Rough figures, taken from calculations and perturbed at random

approximate HSE06 predicts that Li on the Ga site next to substitutional Li on the Ga sublattice in β-Ga2O3 has a binding energy (positive if they attract) (Li_Ga(0) + Li_Ga(0) → Li_Ga–Li_Ga(0)) of 1.9 eV.
approximate HSE06 predicts that a complex of a C_B substitution and an O_N substitution in cubic BN has a binding energy with the Fermi level at the valence band's top of -1.32 eV.
approximate HSE06 predicts that Sn on Si's site next to a vacancy of O in alpha-quartz SiO2 (P3221) has a 0/-1 level relative to the VBM of 6.24 eV.
approximate r2SCAN gives substitutional Ti on the Ag sublattice diffusing with a Ag vacancy in Ag (fcc) a kinetic barrier to long-range diffusion (in all three dimensions) of 0.41 eV.
approximate HSE06 gives C on Ge's site next to N on Ge's site in diamond-cubic Ge (Fd-3m) a binding energy (positive if they attract) (between neutral defects) of 0.98 eV.
approximate HSE06 gives the Al_Zr substitutional defect and La substituting for Hf on neighbouring sites in HfZrO4 (Pc) (an ordered alloy) (remark: the host may rearrange around Al_Zr–La_Hf(+1); the host may rearrange around La_Hf(+1)) a binding energy (positive if they attract) (Al_Zr(0) + La_Hf(+1) → Al_Zr–La_Hf(+1)) of 1.36 eV.
approximate HSE06 gives an extra H atom between lattice sites and one C atom in an interstitial position on neighbouring sites in 4H-SiC (P63mc) a transition level above valence band (0/-1) of 2.57 eV.
approximate HSE06 gives the V_O-H_i pair in rutile SnO2 (remark: the atom fills the vacancy) a transition level for +3/+1 relative to the VBM of 2.05 eV.
approximate HSE06 gives the P_In-P_In pair in zinc-blende InP (F-43m) a transition level above valence band (+2/0) of 0.91 eV.
approximate HSE06 predicts that the first-neighbour pair formed by the La_Hf substitutional defect and an extra H atom between lattice sites in zircon-type HfSiO4 has a binding energy of the complex formed via La_Hf(-1) + H_i(-1) → La_Hf–H_i(-2) of -0.14 eV.
approximate HSE06 gives B occupying one Ga site and substitutional S on the N site on neighbouring sites in wurtzite GaN a pair binding energy for a Fermi level at the conduction band's bottom of 1.12 eV.
approximate HSE06 predicts that the nearest-neighbour pair of one Zn atom in place of a host Al atom and a single Zr atom replacing Al in wurtzite AlN has a pair binding energy (Zn_Al(-1) + Zr_Al(0) → Zn_Al–Zr_Al(-1)) of 0.24 eV.
approximate r2SCAN gives diffusing Sn interstitials [+4] in HfO2 (monoclinic) an energy barrier for diffusion (excluding formation) (within the (-1 0 2) plane) of 2.4 eV.
approximate HSE06 predicts that a nearest-neighbor pair of substitutional Y on the Ge sublattice and P at a Ge site in α-quartz GeO2 (P3121) (remark: the host may rearrange around P_Ge–Y_Ge(-2); at or just beyond a band edge in HSE06) has a ε(0/-2) referenced to the valence band edge of 5.9 eV.
approximate r2SCAN gives He(i) carrying total charge 0 in tetragonal SrTiO3 an energy barrier for diffusion (excluding formation) (in all three dimensions) of 1.34 eV.
approximate HSE06 gives a vacant W site beside C on the S site in bulk 2H-WS2 a binding energy (positive if they attract) (between neutral defects) of 2.05 eV.
approximate HSE06 predicts that substitutional Si on the In site paired with a single In vacancy at nearest-neighbour distance in CuAu-I ordered InGaAs2 (P-4m2) (an ordered alloy) has a transition level above valence band (-1/-2) of 0.1 eV.
approximate HSE06 gives the nearest-neighbour pair of Ge on the C sublattice and one Ge atom in place of a host C atom in C (Fd-3m) a binding energy (positive if they attract) (between neutral defects) of -2.87 eV.
approximate HSE06 gives a vacancy on the Zn site in zinc-blende ZnS (F-43m) a position of the 0/-2 level above the VBM of 0.99 eV.
approximate HSE06 gives a vacant Ge site and P at a site normally held by Si side by side in zinc-blende SiGe (an ordered alloy) (remark: P_Si–v_Ge(0) can rearrange into a lower defect; P_Si–v_Ge(-1) can rearrange into a lower defect) a transition level above valence band (0/-1) of 0.89 eV.
approximate r2SCAN predicts that interstitial Pt atoms with charge 0 in GaAs (F-43m) (zinc-blende) has a migration barrier (in all three dimensions) of 0.97 eV.
approximate HSE06 predicts that As on Si's site next to Pt on Si's site in diamond cubic Si (Fd-3m) has a binding energy (attraction positive) for As_Si(+1) + Pt_Si(0) → As_Si–Pt_Si(+1) of 0.64 eV.
approximate r2SCAN gives vacancy-mediated S_O (V_O partner) in the 0 charge state in rock-salt MgO a migration barrier (in all three dimensions) of 4.92 eV.
approximate HSE06 gives substitutional N on the O site paired with the Ca_La substitutional defect at nearest-neighbour distance in rhombohedral LaAlO3 (R-3c) a fixed-charge binding energy (q = +3) of 2.09 eV.
approximate HSE06 predicts that a complex of the C-on-Si substitution and the V_Si defect at nearest-neighbour separation in β-Si3N4 (remark: the host may rearrange around C_Si–v_Si(-2); C_Si–v_Si can rearrange into a lower defect; v_Si can rearrange into a lower defect) has a binding energy when E_F lies at mid-gap of 1.44 eV.
approximate HSE06 predicts that the first-neighbour pair formed by the F-on-O substitution and the H_i defect in sapphire (Al2O3) (remark: a lower state of F_O–H_i(+3) may be missing) has a location of ε(+3/+2) above the valence band edge of 0.54 eV.
approximate HSE06 predicts that the Nb-on-Zr substitution immediately neighbouring the V_Zr defect in monoclinic ZrO2 (P21/c) (remark: the host may rearrange around Nb_Zr–v_Zr(0); the host may rearrange around v_Zr(-1); v_Zr can rearrange into a lower defect) has a complex binding energy for total charge 0 of 0.17 eV.
approximate HSE06 predicts that the Te_P-Zn_Ga complex in zinc-blende GaP has a binding energy with the Fermi level at the conduction band's bottom of 0.52 eV.
approximate HSE06 predicts that a complex of an Al atom occupying an In site and substitutional W on the In sublattice in bixbyite In2O3 (Ia-3) has a stabilization energy of the pair in Al_In(0) + W_In(+3) → Al_In–W_In(+3) of 0.23 eV.
approximate r2SCAN predicts that Mg_i with charge +2 in zinc-blende AlAs has a kinetic barrier to long-range diffusion (in all three dimensions) of 0.67 eV.
approximate HSE06 predicts that a complex of a Na atom occupying a Cu site and a vacancy on the O site in Cu2O (Pn-3m) has a neutral complex dissociation energy of -0.66 eV.
approximate r2SCAN gives diffusing Pd interstitials with charge 0 in Y2O3 (Ia-3) (bixbyite) a hopping barrier for long-range diffusion (in all three dimensions) of 0.64 eV.